Machine-learning estimates, not calculations

[ML-estimated r²SCAN+rVV10] film of PbSb2O6(11-20) on MgF2(101): work of separation per unit area = 0.84 J/m²
[ML-estimated r²SCAN+rVV10] Sr(001) on YB-ended aluminium diboride-structured YB2(11−21) (remark: this method has passed no lab check, and failed one on pairs that react): interface separation energy = 1.59 J/m²
[ML-estimated r²SCAN+rVV10] Fm-3m LaTe(100) on Fm-3m Pd(111): work of separation per unit area = 2.99 J/m²
[ML-estimated r²SCAN+rVV10] Pmn21 WTe2(001) on I4/mcm Ta5Si3(101): work of separation per unit area = 1.51 J/m²
[ML-estimated r²SCAN+rVV10] film of ErAuSn(110) on SmSF(001): work of separation per unit area = 1.37 J/m²
[ML-estimated r²SCAN+rVV10] film of Sr2ZnN2(110) on Lu2Ti2O7(110): work of separation per unit area = 1.36 J/m²
[ML-estimated r²SCAN+rVV10] Pm-3m CoAl(110) on Fm-3m SnF3(110) (remark: this method failed a lab check: work of separation): work of separation per unit area = 1.82 J/m²
[ML-estimated r²SCAN+rVV10] film of 1T'-MoTe2(001) on Ta4N5(100): work of separation per unit area = 0.98 J/m²